Estimates, from a fitted model

# ML-estimated compression modulus [GPa]; ML-estimated θ_D [kelvin]; ML-estimated energy of formation [eV/atom]; ML-estimated thermal conductivity κ [W/(m K)]; ML-estimated melting temperature [K]
KCaF₃, 50, 419, -3.74, 4.44, 1409
LaSi₆ (Cmcm), 92, 460, -0.20, 11.4, 1239
Ti₀.₃₈Zr₀.₆₂, 92, 278, -0.04, 16.7, 1715
CsNa₃MnF₆, 43.9, 335, -2.98, 1.32, 1003
PdCd₂As₂, 79, 194, -0.28, 14.3, 974
Hf₄N₃, 237, 411, -1.70, 17.2, 2946
Zn₂Os₂O₇ (Fd3̄m), 196, 477, -1.34, 5.7, 1550
TiB₁₂, 229, 1082, -0.23, 48.1, 2200
AgP₄O₁₀, 42.6, 355, -2.13, 2.26, 840
Dy₄Co₃O₈, 143, 351, -2.84, 3.41, 1983
KCr(SeO₃)₂, 38.7, 320, -1.56, 2.03, 1143
Au₀.₁₇Pd₀.₈₃La₂ (P3̄m1), 46.9, 158, -0.58, 1.75, 1082
CdCuSb, 69, 210, -0.07, 31.0, 893
PdGe(OH)₆, 48.0, 409, -1.17, 2.51, 670
Pb₃ZnTa₂O₉, 114, 293, -2.19, 1.31, 1480
In₃TiY (Pnma), 76, 260, -0.43, 10.9, 1412